Machine-learning estimates, not calculations

| Formula | Space group | Case | Functional | Remark | Result |
|---|---|---|---|---|---|
| β-gallium oxide | - | O–Zn complex (O_Ga–Zn_Ga) | ML-HSE | - | E_bind (O_Ga^{••} + Zn_Ga^{×} -> (O_Ga-Zn_Ga)^{••}, positive = bound) 0.73 eV |
| cubic Sc2O3 | Ia-3 | interstitial C next to interstitial Cl | ML-predicted HSE | - | E_bind (C_i^{••••} + Cl_i^{•} -> (C_i-Cl_i)^{•••••}, positive = bound) -0.65 eV |
| alpha-alumina | R-3c | Fe–O complex (Fe_Al–O_i) | estimated HSE | shallow levels aren't counted | (0/-) CTL below the CBM 4.22 eV |
| 4H-SiC | P63mc | Au on Si's site next to S on C's site | surrogate HSE | - | E_bind (EF at midgap, positive = bound) 2.64 eV |
| 2H-WS2 | P63/mmc | Sc on W's site next to Ta on W's site | estimated HSE | - | E_bind (Sc_W′′ + Ta_W′ -> (Sc_W-Ta_W)′′′, positive = bound) -1.08 eV |
| GaN | P63mc | Ni migration by the vacancy mechanism, wurtzite, on Ga's site, paired with a vacancy of Ga, charge -4 | ML-estimated r²SCAN | - | migration barrier 2.05 eV |
| rutile titanium dioxide | - | Ge–Nb complex (Ge_Ti–Nb_Ti) | ML-estimated HSE | shallow levels aren't counted | (+/0) CTL above the VBM 3.19 eV |
| germanium (Ge) | - | complex of vanadium on a lattice site and a monovacancy | surrogate HSE | shallow levels aren't counted | (2-/3-) CTL above the VBM 0.48 eV |
| Cu2O | Pn-3m | C on O's site next to Na on Cu's site | ML-HSE | shallow levels aren't counted | acceptor ionization energy (0/-) 0.94 eV |
| gallium arsenide (GaAs) | - | Sn–Cr complex (Sn_Ga–Cr_i) | estimated HSE | - | E_bind (EF at midgap, positive = bound) -0.24 eV |
| alpha-quartz silica | P3221 | As–Re complex (As_Si–Re_Si) | surrogate HSE | - | E_bind (As_Si′ + Re_Si′ -> (As_Si-Re_Si)′′, positive = bound) 0.28 eV |
| quartz-type germanium dioxide | - | Al–F complex (Al_Ge–F_i) | ML-estimated HSE | - | E_bind (EF at the CBM, positive = bound) -0.76 eV |
| CuAu-I ordered InGaAs2 | P-4m2 | Br on As's site next to Te on As's site, an ordered alloy | ML-predicted HSE | shallow levels aren't counted | (3+/+) CTL above the VBM 0.56 eV |
| YOF | R-3m | La migration by the interstitial mechanism, rhombohedral, charge +3 | ML-predicted HSE | - | migration barrier 2.62 eV |
| monoclinic zirconia | P21/c | Be–Ni complex (Be_i–Ni_i) | estimated HSE | - | E_bind (neutral pair from neutral constituents, positive = bound) 0.54 eV |
| diamond-cubic carbon | Fd-3m | interstitial Ag (Ag_i) diffusion, q = +2 | ML-predicted r²SCAN | - | migration barrier 2.15 eV |
| aluminum nitride (AlN) | - | Cd–vacancy complex (Cd_Al–Va_Al) | ML-HSE | shallow levels aren't counted | (0/-) CTL below the CBM 4 eV |
| HZO (HfZrO4) | Pc | As–Sr complex (As_Hf–Sr_Zr), an ordered alloy | surrogate HSE | - | E_bind (Fermi level at the host's own trapped hole's level, positive = bound) 0.4 eV |
| In2O3 | Ia-3 | Ge migration by the interstitial mechanism, bixbyite, charge +4 | estimated HSE | - | migration barrier 1.48 eV |
| rhombohedral lanthanum aluminate | - | Ti–vacancy complex (Ti_La–Va_Al) | ML-predicted HSE | - | E_bind (EF at the CBM, positive = bound) -0.16 eV |
| 2H-molybdenum disulfide | - | Ta–Be complex (Ta_Mo–Be_i) | estimated HSE | - | E_bind (EF at the VBM, positive = bound) 0.97 eV |
| beta-Si3N4 | P63/m | Fe on Si's site next to interstitial O | ML-predicted HSE | shallow levels aren't counted | (-/2-) CTL above the VBM 2.83 eV |
| A-lanthanum oxide | - | B–Sb complex (B_La–Sb_La) | ML-HSE | shallow levels aren't counted | (2+/0) CTL above the VBM 2.93 eV |
| silicon (Si) | - | complex of vanadium on a lattice site and Cl at an interstitial site | ML-estimated HSE | - | E_bind (EF at the VBM, positive = bound) 0.39 eV |